Estimates for ideal, clean interfaces

Within estimated r2SCAN+rVV10, Ti6O(0001) [P-31c] on TlAgTe(001) [Pnma] (remark: this method failed a lab check: work of separation) is found to have a work of separation of 2.01 J/m².
Within estimated r2SCAN+rVV10, R-3c Al2O3(11-23) on Fd-3m Si(110) is found to have a work of separation of 1.21 J/m².
Ni(111) [Fm-3m] on Hf3AlN(010) [Cmcm] was studied in estimated r2SCAN+rVV10, where its work of separation equals 4.79 J/m².
NbC(100) [Fm-3m] on Fe2B(001) [I4/mcm] was studied in estimated r2SCAN+rVV10, where its work of separation equals 3.85 J/m².